Estimates from a network trained on simulations for real and hypothetical materials (not simulated directly):

Compound  Symmetry  Case  Theory  Remark  Result
tetragonal BeGa2SnAs4 (beryllium gallium tin arsenide)  I-42m, tetragonal  -  ML-DFT (r2SCAN)  -  estimated Eg 0.94 eV
In0.0625Al0.5Ga0.4375Sb/CdS0.5Se0.4375Te0.0625, (110) orientation, at the in-plane lattice constant of InAs  -  -  ML-HSE06 + spin-orbit coupling  this method failed a lab check  conduction-band offset (CdS0.5Se0.4375Te0.0625 minus In0.0625Al0.5Ga0.4375Sb) -1.08 eV
triclinic La2N3H3  P-1, triclinic  -  ML-r2SCANh  -  ion-clamped dielectric constant 4.95
tetragonal Mg18Ta6In6PtRh4  I4/mmm, tetragonal  -  ML-PBEsol + spin-orbit coupling  -  ρ(300 K) 39.3 uOhm cm
tetragonal Si10TeSeS8 (0 0 1) surface  I4/m, tetragonal  -  ML-DFT (r2SCAN)  -  IP 5.10 eV
hexagonal La6Sn2P (lanthanum tin phosphide)  P-62m, hexagonal  -  ML-DFT (r2SCAN)  -  estimated Eg 0.00 eV
TiNi6Ge  P4/mmm  -  ML-DFT (r2SCAN)  -  compression modulus 215 GPa
Y2MgIn4AgSn4  R3m  -  ML-DFT (r2SCAN)  -  ΔHf -0.32 eV per atom
orthorhombic elemental phosphorus  Cmce, orthorhombic  Sn as a dilute alloying solute  ML-r2SCAN+rVV10  -  E_sol relative to the pure solute element 0.92 eV
hexagonal SrCuO2 (strontium copper oxide)  P6/mmm, hexagonal  -  ML-r2SCAN+U  -  ΔHf -1.80 eV per atom
Ta3Co gate electrode on amorphous hafnium oxide, with 4.5 O/nm² at the interface  -  -  ML-DFT (r2SCAN)  a learned potential made the glass; this method failed a lab check  metal gate effective work function 3.98 eV
cubic manganese metal  Im-3m, cubic  Sn as a dilute alloying solute  ML-DFT (r2SCAN)  -  E_sol relative to the pure solute element 0.02 eV
lanthanum (111)/boron nitride (0001) (layered boron nitride structure) stack  -  -  ML-r2SCAN+rVV10 with HSE06 band edges  -  Ec − EF at the interface 1.67 eV
orthorhombic BaCaZnO3 (barium calcium zinc oxide)  Cmcm, orthorhombic  at 300 K  ML-r2SCAN+U  -  kL (no isotope scattering) 3.8 W/(m K)
rhombohedral CdSN2  R-3m, rhombohedral  -  ML-HSEsol  -  ion-clamped dielectric constant 4.93
monoclinic Y-Mg-Sc-Ru compound Y5Mg8Sc5Ru2  C2, monoclinic  -  ML-DFT (r2SCAN)  -  shear modulus 23.8 GPa